According to ML-r2SCAN, Mg3Nb3Zn16PdPt (P63mc) has an interband ε2 (0.75 eV) of 62.

At the ML-r2SCAN level, CaPd2Au (R-3m) shows an interband ε2 (0.75 eV) of 37.1.

According to ML-r2SCAN, ZnGaPt3Rh (P4/mmm) has an interband ε2 (0.75 eV) of 48.9.

According to ML-r2SCAN, Zr4Rh3Ge16 (P4/mmm) has an interband ε2 (0.75 eV) of 52.

At the ML-r2SCAN level, YPd2Si2 (P4/nmm) shows an interband ε2 (0.75 eV) of 33.3.

At the ML-r2SCAN level, CaAcCu4 (Immm) shows an interband ε2 (0.75 eV) of 47.2.

At the ML-r2SCAN level, Co5CuGa6 (P2/m) shows an interband ε2 (0.75 eV) of 28.6.

According to ML-r2SCAN, Ni5Pd2Ga (I4/mmm) has an interband ε2 (0.75 eV) of 75.

According to ML-r2SCAN, ScSn2 (Imma) has an interband ε2 (0.75 eV) of 54.

According to ML-r2SCAN, Cr3PtP4 (Pm) has an interband ε2 (0.75 eV) of 31.6.

At the ML-r2SCAN level, MoSc6Se3Te2 (P3) shows an interband ε2 (0.75 eV) of 25.0.

According to ML-r2SCAN, MoMn4Ga (F-43m) has an interband ε2 (0.75 eV) of 59.

According to ML-r2SCAN, ordered In0.5Ga1.5Ge (Cmmm) has an interband ε2 (0.75 eV) of 71.

According to ML-r2SCAN, Pd5RhGa (P4/mmm) has an interband ε2 (0.75 eV) of 61.

At the ML-r2SCAN level, Ca2ZnSi4Ir6 (Pmc21) shows an interband ε2 (0.75 eV) of 34.9.

At the ML-r2SCAN level, Y2CrRhC (P4/mmm) shows an interband ε2 (0.75 eV) of 29.0.